| compound | space group | theory | result |
|---|---|---|---|
| Li<sub>12</sub>MnO<sub>7</sub> | Pnma | ML-r2SCAN+U and HSE06 | ε<sub>∞</sub> 2.89 |
| K2YF5 | Pnma | ML-r2SCAN | r2SCAN electronic dielectric constant 2.11 |
| CaCd<sub>2</sub>Hg<sub>3</sub>Se<sub>6</sub> | C2 | ML-HSE06 | ε<sub>∞</sub> 6.52 |
| AgZnAlTe3 | C222 | ML-r2SCANh | ε<sub>∞</sub> 7.30 |
| Hf<sub>3</sub>Mg<sub>7</sub>TeSe<sub>11</sub>S | Pm | ML-r2SCAN | r2SCAN electronic dielectric constant 6.80 |
| Sr<sub>3</sub>Sm<sub>2</sub>MgO<sub>16</sub> | Pbcn | ML-HSE06 | ε<sub>∞</sub> 2.95 |
| Cd<sub>2</sub>Ru(CN)<sub>6</sub> | P-31m | ML-r2SCAN | ε<sub>∞</sub> 3.68 |
| BTaO<sub>4</sub> | C2/m | ML-r2SCAN0 | ε<sub>∞</sub> 3.58 |
| RbNaLuCr<sub>4</sub>BO<sub>16</sub> | I-4m2 | ML-r2SCAN | r2SCAN electronic dielectric constant 3.36 |
| RaTe8Mo3S4O36 | R-3 | ML-HSE06 | ε<sub>∞</sub> 3.92 |
| Ba7TiTa16O48 | P-31m | ML-r2SCAN | ε<sub>∞</sub> 3.81 |
| Ra5Ta4O15 | P-3m1 | ML-r2SCAN | r2SCAN electronic dielectric constant 4.38 |